Estimates, from a fitted model

compound | ML-estimated band gap [eV]
La0.5Ga0.5As = 0.54
KAlSe2O6 = 5.51
Pr2TiO4.7Te0.3 = 2.07
Nd2NiGeO6 = 3.43
zinc nitride fluoride = 3.28
Al0.1In0.9CuSe2 = 1.11
Ba0.08Zn0.92Se = 2.57
Zn1.98Hg0.02CdTe3 = 1.89
LiTaTeO6 = 3.76
CaCoSO = 1.68
Sb2Tl4S11 = 1.80
Cs15Mg3Ge3As11 = 0.98
Tl3PO3 = 2.51
RbYbTe3O8 = 2.90
Na2B5K5O11 = 5.81
Na2Al2GeSe6 = 2.75
Cs0.9In0.1Tl0.84Cl3 = 2.53
BCoOSe = 1.51
EuZn(IO3)4 [P1] = 2.94
BaAg2SiSe4 = 1.79
CaGdV3O10 = 3.00
Na2AgSbS3 = 2.13
Ba2CaSO6 = 5.21
S0.05O0.95 = 3.52